Surrogate-model predictions

LaCuOS(001)/AlInAs2(100) [zincblende (110)] interface / ML-estimated r2SCAN+rVV10 / work of separation: 1.19 J/m²
V3Ge(110)/Ag2MoO4(110) interface / ML-estimated r2SCAN+rVV10 (remark: this method failed a lab check: work of separation) / work of separation: 3.63 J/m²
Pd7Se2(001)/Au(110) interface / ML-estimated r2SCAN+rVV10 / work of separation: 2.52 J/m²
Sr3SnO(100)/Mg(0001) interface / ML-estimated r2SCAN+rVV10 / work of separation: 1.01 J/m²
V(111)/Hf(0001) interface / ML-estimated r2SCAN+rVV10 / work of separation: 4.14 J/m²
PdCoO2(01-15)/Nb3Se4(10-10) interface / ML-estimated r2SCAN+rVV10 / work of separation: 2.07 J/m²
Bi(0001)/ZrW2(111) interface / ML-estimated r2SCAN+rVV10 / work of separation: 2.84 J/m²
Pm-3m ErMg(110) on Ia-3 Ho2O3(110) / ML-estimated r2SCAN+rVV10 (remark: this method failed a lab check: work of separation) / work of separation: 2.36 J/m²
ZrRh3(111)/HoAuSn(110) interface / ML-estimated r2SCAN+rVV10 (remark: this method failed a lab check: work of separation) / work of separation: 3.24 J/m²
Fm-3m TaN(100) on Cmcm SrSn(111) / ML-estimated r2SCAN+rVV10 / work of separation: 1.13 J/m²
I4/mmm WSi2(001) on I-42d MgGeAs2(110) / ML-estimated r2SCAN+rVV10 (remark: this method failed a lab check: work of separation) / work of separation: 1.52 J/m²
HfN(100)/Y2Si2O7(110) interface / ML-estimated r2SCAN+rVV10 (remark: this method failed a lab check: work of separation) / work of separation: 1.45 J/m²